{"formula": "RbNbTeO6", "sg": "Ima2", "case": "at 300 K", "xc": "ML-DFT-r2SCAN", "phonon thermal conductivity of the isotopically pure crystal [W/m-K]": 2.3}
{"formula": "Ta5V2N8", "sg": "Immm", "xc": "ML-DFT-r2SCAN", "incompressibility [GPa]": 295}
{"formula": "KNb3O8", "sg": "Cmcm", "case": "Nd at the K position (NdK), in the growth that favours it most", "xc": "ML-r²SCAN with HSE06 band edges", "remark": "further charges may be stable", "formation energy with the Fermi level at midgap [eV]": -2.4}
{"formula": "amorphous Si26.8Ta4.8Sc2.4O60.1N5.9", "xc": "ML-DFT-r2SCAN", "remark": "a learned potential made the glass", "energy of formation per atom [eV atom⁻¹]": -2.8}
{"formula": "Zr3SnC", "sg": "Cmcm", "case": "(011) surface", "xc": "ML-r²SCAN+rVV10", "work function [eV]": 3.7}
{"formula": "Ga3AuGeS7", "sg": "P63", "xc": "ML-DFT-r2SCAN", "optical dielectric constant": 6.4}
{"formula": "hexagonal MoTe2(0001)/ilmenite-type CaSnO3(0001) interface", "xc": "ML-r²SCAN+rVV10 with HSE06 band edges", "Ev(film) - Ev(substrate) [eV]": 0.9}
{"formula": "TaNi3/AlSb(001) metal-semiconductor junction", "xc": "ML-r²SCAN with HSE06 band edges", "remark": "this method failed a lab check", "barrier height ΦBn [eV]": 1.0}